Machine-learning estimates, not calculations

Formula	Space group	Case	Theory	Remark	Result
wurtzite ZnO	-	(P_O–In_Zn) defect complex	surrogate hybrid DFT (HSE06)	-	binding energy Eb (positive if bound) for In_Zn^• + P_O′ → (In_Zn-P_O)^× 0.8 eV
diamond-cubic Ge	Fd-3m	Si on Ge's site next to interstitial Cr	ML-hybrid DFT (HSE06)	-	binding energy Eb (positive if bound) for neutral defects 0.11 eV
corundum Al2O3	R-3c	interstitial palladium (Pd_i) diffusion, q = +1	ML-estimated hybrid DFT (HSE06)	-	migration barrier 1.88 eV
alpha-GaN	-	(Y_Ga–Nb_Ga) defect complex	surrogate hybrid DFT (HSE06)	-	binding energy Eb (positive if bound) for Fermi energy at the valence band edge 0.23 eV
ceria (cerium(IV) oxide)	-	complex of a Lu-for-Ce substitution and a Ge-for-Ce substitution	surrogate hybrid DFT (HSE06)	-	binding energy Eb (positive if bound) for Ge_Ce′′ + Lu_Ce′ → (Ge_Ce-Lu_Ce)′′′ -0.02 eV
4H-SiC	P63mc	interstitial manganese (Mn_i) diffusion, q = -1	estimated DFT (r2SCAN)	-	migration barrier 2.27 eV
2H-WS2	P63/mmc	Be on W's site next to Mo on W's site	ML-hybrid DFT (HSE06)	shallow levels aren't counted	acceptor level (0/-) above Ev 0.27 eV
monoclinic HfO2	P21/c	interstitial Cu next to interstitial O	surrogate hybrid DFT (HSE06)	shallow levels aren't counted	transition level (-/3-) above Ev 5.25 eV
sphalerite (ZnS)	-	(Se_S–Na_Zn) defect complex	ML-estimated hybrid DFT (HSE06)	-	binding energy Eb (positive if bound) for Na_Zn′ + Se_S^• + h⁺ → (Na_Zn-Se_S)^• 0.88 eV
β-Si3N4	P63/m	(O_i–Li_Si) defect complex	estimated hybrid DFT (HSE06)	shallow levels aren't counted	acceptor level (0/-) above Ev 1.17 eV
zinc blende GaP	F-43m	(Cd_Ga–As_Ga) defect complex	estimated hybrid DFT (HSE06)	-	binding energy Eb (positive if bound) for neutral defects 1.69 eV
rutile GeO2	P42/mnm	(Mn_i–As_Ge) defect complex	ML-estimated hybrid DFT (HSE06)	-	binding energy Eb (positive if bound) for As_Ge^• + Mn_i^•••• → (As_Ge-Mn_i)^••••• -1.37 eV
monoclinic ZrO2	-	(Sc_Zr–Mo_Zr) defect complex	ML-hybrid DFT (HSE06)	shallow levels aren't counted	donor level (+/0) above Ev 2.93 eV
Cu2O	Pn-3m	(Zr_Cu–N_O) defect complex	surrogate hybrid DFT (HSE06)	shallow levels aren't counted	donor level (+/0) above Ev 0.13 eV
monoclinic Ga2O3	-	(C_i–Hf_Ga) defect complex	ML-hybrid DFT (HSE06)	-	binding energy Eb (positive if bound) for Hf_Ga^• + C_i^• → (Hf_Ga-C_i)^•• -0.48 eV
ordered ferroelectric HfZrO4	Pc	interstitial tantalum (Ta_i) diffusion, q = +3	surrogate DFT (r2SCAN)	-	migration barrier 2.34 eV
sinoite (Si2N2O)	-	(Cl_i–F_N) defect complex	ML-predicted hybrid DFT (HSE06)	-	binding energy Eb (positive if bound) for F_N^× + Cl_i′ → (F_N-Cl_i)′ 2.03 eV
Si-I	-	(Ni_i–N_i) defect complex	ML-estimated hybrid DFT (HSE06)	-	binding energy Eb (positive if bound) for neutral defects 0.76 eV
2H-WSe2	P63/mmc	(Cr_i–Mg_W) defect complex	estimated hybrid DFT (HSE06)	-	binding energy Eb (positive if bound) for neutral defects 3.39 eV
wurtzite AlN	-	(Na_Al–Ga_Al) defect complex	ML-predicted hybrid DFT (HSE06)	shallow levels aren't counted	double acceptor level (-/2-) below Ec 3.83 eV
C-type Y2O3	-	(Na_i–P_Y) defect complex	ML-hybrid DFT (HSE06)	shallow levels aren't counted	transition level (3+/+) above Ev 3.49 eV
zinc blende CdTe	F-43m	interstitial titanium (Ti_i) diffusion, q = +2	surrogate hybrid DFT (HSE06)	-	migration barrier 1.05 eV
hexagonal La2O3	P-3m1	(In_La–C_O) defect complex	estimated hybrid DFT (HSE06)	shallow levels aren't counted	double acceptor level (-/2-) above Ev 3.57 eV
ZB InP	-	(Y_In–Mo_In) defect complex	estimated hybrid DFT (HSE06)	shallow levels aren't counted	double donor level (2+/+) above Ev 0.47 eV